A fitted model's guesses for known or invented materials (not first-principles results)

## ZrTaN2 [R-3m]
ML-PBEsol + SOC results
intrinsic resistivity at 300 K: 17 μΩ·cm

## GdCu2Ga3 [F-43m]
ML-r2SCAN meta-GGA results
intrinsic resistivity at 300 K: 28 μΩ·cm

## Ti3VPoN [I4mm]
ML-DFT (PBEsol) results
intrinsic resistivity at 300 K: 65 μΩ·cm

## VWMoRu [F-43m]
ML-r2SCAN meta-GGA results
intrinsic resistivity at 300 K: 25 μΩ·cm

## PdZn8 [P2/c]
ML-r2SCAN meta-GGA results
intrinsic resistivity at 300 K: 8 μΩ·cm

## WFe5Ir6 [Fmm2]
ML-PBEsol + SOC results
intrinsic resistivity at 300 K: 55 μΩ·cm

## NdScIn2Au4 [P1]
ML-r2SCAN meta-GGA results
intrinsic resistivity at 300 K: 40 μΩ·cm

## La2GaSi [P2_1/m]
ML-PBEsol + SOC results
intrinsic resistivity at 300 K: 89 μΩ·cm